Estimates, from a fitted model

For each compound: ML-estimated lattice part of the thermal conductivity [W/(m K)]; ML-estimated Debye temperature [K]; ML-estimated bulk modulus K [GPa]; ML-estimated total thermal conductivity [W/(cm K)]
Cu2Pt3: 4.3 299 228 0.74
Ca0.576Eu0.384Fe4Sb11.94: 1.4 285 87 0.0165
GeCa2As4 (Pnma): 1.6 281 47.9 0.0154
Na11Zn2As5: 0.9 267 27.1 0.0154
NaEuP: 1.8 270 38.7 0.0224
Ag7Bi3Te6Se2: 0.29 135 38.3 0.00246
Li0.004Te2Bi2Cu0.006Se (R-3m): 0.9 162 38.9 0.0084
Sr2As0.66Sb1.34S5: 0.75 240 35.5 0.0076
Ba0.92Fe3.76Cu0.24Sb12.04 (Im-3): 1.6 284 87 0.0162
SrBe2P2: 10 501 76 0.079
BaTbAgSe3: 1.3 211 48.4 0.0095
Ca2ZnSb2: 1.4 255 43.0 0.0144
La0.2Y1.8Te3: 1.4 211 49.2 0.0099
ErInS: 3.9 230 68 0.142
La2TeI: 3.3 171 49.3 0.160
Dy3RhBi5: 1.4 167 75 0.082
ErRuGe5: 2.2 313 104 0.063
CoSi3: 11 600 139 0.216
CaCd2Sb1.8S0.2: 1.0 212 46.4 0.0143
Sr5Al2Bi6: 0.8 163 35.4 0.0083
AgAs2: 0.72 215 65 0.0397
TaSiGe: 9 471 175 0.223
NiSnPt (F-43m): 2.0 256 170 0.193
OsGe0.3Sb2Te0.7: 1.8 237 92 0.0232